Properties predicted by machine learning for possibly hypothetical materials:

trigonal InSnVBr6 in #149 | ML-r2SCAN+U+rVV10 | CBM effective mass: 3.6 m_e
Ca3Mn2(CN2)5 in C2/m | ML-r2SCAN+rVV10 | CBM effective mass: 1.84 m_e
InAgCu2F8 in I-4 | ML-r²SCAN | CBM effective mass: 10.5 m_e
monoclinic CdTcBr6 in #8 | ML-r2SCAN+rVV10 | CBM effective mass: 6.1 m_e
rhombohedral strontium hexafluorotitanate (SrTiF6) in #166 | ML-r²SCAN | CBM effective mass: 10.6 m_e
K3NaV2O7 in C2/m | ML-r²SCAN | CBM effective mass: 7.9 m_e
monoclinic arsenic (As) in #12 | ML-r2SCAN+rVV10 | CBM effective mass: 0.28 m_e
monoclinic MnTcI6 in #5 | ML-r2SCAN+U+rVV10 | CBM effective mass: 2.48 m_e
monoclinic PTe in #14 | ML-r2SCAN+rVV10 | CBM effective mass: 0.70 m_e
monoclinic Cu2SiO3 in #4 | ML-r²SCAN | CBM effective mass: 0.85 m_e
tetragonal CsAuS2 in #127 | ML-r2SCAN+rVV10 | CBM effective mass: 0.88 m_e
rhombohedral Mg6PdO12 in #148 | ML-r²SCAN | CBM effective mass: 8.4 m_e
triclinic CuCdAlS3 in #2 | ML-HSE06 with spin-orbit coupling where it matters, over all directions | CBM effective mass: 0.261 m_e
monoclinic C4H16In2N2S7Te2 in #15 | ML-r2SCAN+rVV10 | CBM effective mass: 2.03 m_e
monoclinic Hg2Ga2S5 in #5 | ML-r2SCAN, over all directions | CBM effective mass: 0.187 m_e
ZnCdPtO4 in Imma | ML-r2SCAN+U | CBM effective mass: 0.42 m_e